Machine-learning estimates, not calculations

compound & method & remark & result \\
\hline
Ca(111) on ZrO2-ended BaZrO3(001) (cubic perovskite structure) & surrogate r2SCAN+rVV10 & this method failed a lab check: a work of adhesion's change between two substrates & interface separation energy 1.23 J/m^2 \\
Pnma SrRuO3(010) on Pnma Sr2Sn(001) & surrogate r2SCAN+rVV10 & this method failed a lab check: work of separation & work of separation per unit area 2.85 J/m^2 \\
Zn (0001)/YSi (111) (CrB type) & surrogate r2SCAN+rVV10 & this method has passed no lab check, and failed one on pairs that react & interface separation energy 1.59 J/m^2 \\
hexagonal YSi$_{2}$ (10$\bar{1}$1)/cubic VH$_{2}$ (110) junction & surrogate r2SCAN+rVV10 & - & work of separation per unit area 1.89 J/m^2 \\